In place of calculations or measurements, all entries below give a machine-learned model's estimate of what the named method would yield. Some random noise has been added.

For a system consisting of Si$_{3}$N$_{4}$ (10-10) (β-silicon nitride structure) coated with Ru (0001), with 9.1 Cl atoms per square nanometre at the boundary (remark: this method failed its lab check), the ML-r2SCAN+rVV10 work of separation (relaxed, with the impurity staying on whichever surface gives the lower energy) is 1.1 J/m^2.
Note that the ML-HSE binding energy of the complex for neutral defects (energy cost of separating the pair) for the Br_O-B_Ti associate in rutile TiO2 (P42/mnm, No. 136) is 4.21 eV.
This section concerns a vacancy decorated with two Te and two Al on adjacent substitutional sites in diamond-cubic germanium (Fd-3m), whose cluster binding energy (isolated neutral vacancy and dopants minus the neutral cluster) in ML-HSE is 5.83 eV.
The ML-HSE association energy (> 0 is attractive) for neutral defects for La on Al's site next to interstitial Ru in zinc-blende AlAs (F-43m) is 0.53 eV.
The binding energy (positive if they attract) (between neutral defects) for a nearest-neighbor Tiᵢ–Zrᵢ pair in h-boron nitride (P6₃/mmc, hexagonal), according to ML-HSE, is 1.99 eV.
For the binding energy Eb (energy cost of separating the pair) for neutral pair from neutral constituents for a Pt–vacancy defect pair (PtAl–VAl) in θ-aluminum(III) oxide, the ML-HSE value is 1.7 eV.
Here the relaxed work of separation for SiC (110) (zinc blende structure) covered first with 3.2 atoms/nm² of Zr and then with Au (111) (remark: not checked against measurements) is given by ML-r²SCAN as about 1.57 J/m^2.
[ML-r²SCAN] The segregation energy per dopant atom for an extra S atom between lattice sites in the interfacial region of Y$_{2}$Au (relaxed from COD 2018284)/SiGe (001) (remark: an idealized interface) is -6.8 eV.
